{"formula": "intermetallic YSn5Rh4", "sg": "P4/mmm", "xc": "ML-r2SCAN meta-GGA", "plasma frequency along the direction where it is highest [eV]": 4.26}
{"formula": "lanthanum neodymium cobalt phosphide LaNdCo4P6", "sg": "P2_1", "xc": "ML-r²SCAN+rVV10", "remark": "4f moments left out", "largest atom-resolved magnetic moment [μ_B]": 0.72}
{"formula": "sodium lithium calcium oxide Na4Li2Ca3O6", "sg": "P2/c", "xc": "ML-r2SCAN meta-GGA", "infrared intensity sum [km/mol]": 6938}
{"formula": "C12H10P4O3", "sg": "P-1", "xc": "ML-r²SCAN+rVV10", "splitting of the top two valence bands [eV]": 0.023}
{"formula": "TiAl3Ga5Re4Os3", "sg": "P4/mmm", "xc": "ML-r2SCAN meta-GGA", "elastic modulus (E) [GPa]": 318}
{"formula": "titanium manganese germanide Ti6MnGe", "sg": "P-4", "xc": "ML-r2SCAN meta-GGA", "elastic tensor component C44 [GPa]": 53.4}
{"formula": "sodium gallium arsenide Na3GaAs2", "sg": "Ibam", "xc": "ML-r²SCAN+rVV10", "F_vib including zero-point energy at 50 K [meV per atom]": 25.6}
{"formula": "lithium lead iridium oxide Li4PbIrO6", "sg": "C2", "xc": "ML-r2SCAN meta-GGA", "volume magnetization μ_0M [T]": 0.101}
{"formula": "CdCN2", "sg": "R-3m", "xc": "ML-r2SCAN meta-GGA", "F_vib including zero-point energy at 1000 K [meV per atom]": -189}
{"formula": "intermetallic ZnPt9Al2", "sg": "P4/mmm", "xc": "ML-r2SCAN meta-GGA", "imaginary part of the interband dielectric function at 1 eV": 27.7}
{"formula": "rhodium titanium boride RhTi15B16", "sg": "Im-3m", "xc": "ML-DFT (PBEsol)", "average volume per atom [Å^3/atom]": 10.15}
{"formula": "MnCo3NO8", "sg": "C2/m", "xc": "ML-r²SCAN+U shifted to the HSE06 gap", "photon energy at which the direct absorption coefficient reaches 1 μm⁻¹ [eV]": 2.14}
{"formula": "manganese cobalt carbide Mn3Co2C", "sg": "P4_132", "xc": "ML-r2SCAN meta-GGA", "reflectivity at 450 nm [%]": 53.2}
{"formula": "LiGe2W4I2Br3O14", "sg": "P-1", "xc": "ML-r²SCAN+rVV10 shifted to the HSE06 gap", "photon energy at which the direct absorption coefficient reaches 10 μm⁻¹ [eV]": 3.10}
{"formula": "cobalt tin phosphide Co3Sn3P4", "sg": "Pm", "xc": "ML-r²SCAN+rVV10", "absolute spin polarisation at the Fermi level [%]": 7.6}
{"formula": "titanium tin antimonide Ti8SnSb2", "sg": "C2/m", "xc": "ML-r2SCAN meta-GGA", "cohesive energy including spin-orbit coupling [eV/atom]": 4.47}